Neither calculated nor measured, every value below is a machine-learned model's estimate of what the named method would find. Some random noise has been added.

The predicted E_bind for neutral pair from neutral constituents (positive = bound) for a defect pair of an Ag interstitial and a Cr substitutional on Ge in zinc-blende Si0.5Ge0.5 (F-43m, compositionally ordered alloy), using surrogate DFT-HSE06, is 2.26 eV.
When Li_i-H_Ge in zinc blende GeSi (atomically ordered alloy) is treated with surrogate DFT-HSE06, the binding energy of the complex (neutral pair from neutral constituents, > 0 is attractive) is 1.1 eV.
Our surrogate DFT-HSE06 estimate of the attachment energy (one extra neutral interstitial joining a neutral cluster, positive if bound) for a vacant site bordered by one Be in substitutional positions in α-germanium with an extra copper atom between lattice sites attached is 3.15 eV.
For a boron interstitial adjacent to a sodium interstitial in Ge, we find the surrogate DFT-HSE06 binding energy E$_{b}$ (> 0 is attractive) for neutral defects to be 1.6 eV.
The surrogate DFT-HSE06 prediction for the trap binding energy (last interstitial only, all species neutral, positive if trapped) of a single niobium interstitial bound to a complex of one vacancy and four As on adjoining lattice sites in diamond cubic Si (Fd-3m) is 1.4 eV.
The short answer is that the surrogate DFT-HSE06 binding energy (positive if they attract) (between neutral defects) for Sb_Ge-Ta_i in zinc-blende Si0.5Ge0.5 (chemically ordered alloy) is 0.11 eV.
Based on surrogate DFT-HSE06, the interstitial trapping energy (energy before capture minus energy after, neutral charge states throughout) for an interstitial carbon atom bound to a cluster of three Mg substituted next to a vacancy in diamond-cubic Ge (Fd-3m) is estimated at 3.34 eV.
For reference, the surrogate DFT-HSE06 binding energy (positive if they attract) (between neutral defects) for a Re–Nb defect pair (Re_Ge–Nb_i) in zinc blende Si0.5Ge0.5 (No. 216, ordered alloy) is 1.80 eV.
The surrogate DFT-HSE06 value of the neutral-interstitial binding energy for the hafnium interstitial trapped by the Al3V cluster in diamond-cubic Ge (Fd-3m) is 2.3 eV.
The entry for Co on Ge's site next to interstitial Ag in diamond-cubic Ge (Fd-3m) records the surrogate DFT-HSE06 binding energy (positive if they attract) (between neutral defects) as 1.2 eV.
We report the surrogate DFT-HSE06 E_b (neutral pair from neutral constituents, energy released on pairing) for Co on Si's site next to Fe on Si's site in diamond cubic Si (Fd-3m) as 0.6 eV.
For a monovacancy paired with a substitutional iron atom in diamond cubic silicon, the E_bind for neutral pair from neutral constituents (isolated defects minus complex) at the surrogate DFT-HSE06 level of theory is 2.1 eV.
Entry for the BiB2V cluster in diamond-cubic Ge (Fd-3m) (remark: all defects neutral): surrogate DFT-HSE06 total vacancy-dopant binding energy = 1.9 eV.
For substitutional Mg on the Si site neighboring O in an interstitial position in zinc-blende SiGe (F4̄3m, No. 216, an ordered alloy), we find the surrogate DFT-HSE06 complex binding energy (positive = bound) for neutral pair from neutral constituents to be 0.4 eV.
Note that the surrogate DFT-HSE06 binding energy (positive if they attract) (between neutral defects) for substitutional strontium paired with substitutional vanadium in silicon-I is about 3.4 eV.
Within surrogate DFT-HSE06, the pairing energy (neutral pair from neutral constituents, energy cost of separating the pair) for a complex of a S-on-Ge substitution and an interstitial Zn atom in zinc-blende Si0.5Ge0.5 (No. 216, chemically ordered alloy) comes to 2.1 eV.
What does surrogate DFT-HSE06 give for the binding energy of the complex (> 0 is attractive) for neutral pair from neutral constituents of Al$_{Si}$–Zr$_{Si}$ in zincblende Si$_{0.5}$Ge$_{0.5}$ (F$\bar{4}$3m, chemically ordered alloy)? 0.6 eV.
